MoRh₅ (P6̄2m); ML-DFT-r2SCAN; elastic constant (C33) 501 GPa
Na₇CN₂ (P3̄m1); ML-DFT-r2SCAN; elastic constant (C33) 41 GPa
YbTa₄Al₂ (P4₂/mnm); ML-DFT-r2SCAN; elastic constant (C33) 213 GPa
NbAgGaAl (P1); ML-DFT-r2SCAN; elastic constant (C33) 224 GPa
BaCaTeO (R3m); ML-r²SCAN+rVV10; elastic constant (C33) 75 GPa
Pd2Pt7 (P-31m); ML-DFT-r2SCAN; elastic constant (C33) 348 GPa
SnGe₃MoSe₉ (Pmm2); ML-r²SCAN+rVV10; elastic constant (C33) 33 GPa
YScCu₂Sn₂ (P3m1); ML-DFT-r2SCAN; elastic constant (C33) 128 GPa
Sr₂Ir₄InAs₃ (P6₃mc); ML-DFT-r2SCAN; elastic constant (C33) 193 GPa
Zr3CuPt2Sn3 (P-62m); ML-DFT-r2SCAN; elastic constant (C33) 187 GPa
ScInAg3BSe6 (C2); ML-r²SCAN+rVV10 and r²SCAN; elastic constant (C33) 70 GPa
K₂MgMnBr₆ (P6̄); ML-r²SCAN+U+rVV10; elastic constant (C33) 43 GPa
LiSrCdInSe4 (P4/nmm); ML-DFT-r2SCAN; elastic constant (C33) 70 GPa
Nb₃GaFe₃Si₂ (Pnma); ML-DFT-r2SCAN; elastic constant (C33) 302 GPa
V2Pd8Ge (Immm); ML-DFT-r2SCAN; elastic constant (C33) 245 GPa
NTi₄Fe (C2/m); ML-DFT-r2SCAN; elastic constant (C33) 281 GPa
Al2Zn2Cu5W2 (Amm2); ML-DFT-r2SCAN; elastic constant (C33) 289 GPa
MnZr₂Pd₄Sb₄ (Pm); ML-DFT-r2SCAN; elastic constant (C33) 164 GPa
C₃H₇NiN₂O₂S (P1̄); ML-r²SCAN+rVV10; elastic constant (C33) 35 GPa
Ba2CdSbP (P21/m); ML-r²SCAN+rVV10; elastic constant (C33) 49 GPa
La₂Pt₂In (C2/c); ML-DFT-r2SCAN; elastic constant (C33) 133 GPa
CaBi₈O₁₄ (Pbam); ML-DFT-r2SCAN; elastic constant (C33) 114 GPa
Mg₉V₄Ga₂O₁₇ (P6̄m2); ML-DFT-r2SCAN; elastic constant (C33) 326 GPa
Th4Zr3Al5H17 (P2/m); ML-DFT-r2SCAN; elastic constant (C33) 163 GPa